The numbers that follow are not calculations or measurements: all are machine-learned estimates of what the specified method would give. Some random noise has been added.

The value we adopt for the ML-HSE06 pair binding energy (neutral charge states, negative if unbound) of the first-neighbour pair formed by the Ga_Ti substitutional defect and substitutional Si on the O site in rutile TiO2 is 1.04 eV.
According to ML-HSE06, the binding energy (neutral pair relative to its separate neutral parts, positive if bound) for Ti substituting for Hf in the first coordination shell of the P-on-Hf substitution in HfZrO4 equals 1.3 eV.
The ML-HSE06 functional places the binding energy (drop in energy from two distant neutral defects to one neutral pair) for ZrO2 (P21/c) with Na substituting for Zr sitting right next to the C_i defect at about 3.43 eV.
Using ML-HSE06, we find that the association energy (energy released on pairing, with all species neutral) for the first-neighbour pair formed by a single Ta interstitial and the Se-on-N substitution in wurtzite GaN is 0.0 eV.
Question: For the first-neighbour pair formed by an extra Fe atom on the monolayer and a single Ag adatom in monolayer WSe2, what is the binding energy (cost of moving the two defects far apart, all species neutral) in ML-HSE06? Answer: 1.4 eV.
Our ML-HSE06 estimate of the defect-pair binding energy (all species neutral, positive for attraction) for a defect pair in BN (F-43m) with Li occupying one B site next to an extra N atom between lattice sites is 2.2 eV.
What does ML-HSE06 give for the neutral-pair binding energy of a defect pair in zinc-blende ZnSe with substitutional Br on the Se site next to a single Al interstitial? about 0.5 eV.
As for the Be-on-W substitution and P on the Se sublattice in adjacent positions in the monolayer WSe2 lattice, the binding energy (energy released when two neutral defects form a neutral pair) with ML-HSE06 comes out at 0.7 eV.
The ML-HSE06 binding energy (cost of moving the two defects far apart, all species neutral) for Au at a site normally held by Ga and a single O atom replacing Sb on neighbouring sites in zinc-blende GaSb is about 1.2 eV.
According to ML-HSE06, the defect-defect binding energy for interstitial N adjacent to one W atom in place of a host Zn atom in ZnS (F-43m) (remark: all defects neutral) equals 5.3 eV.
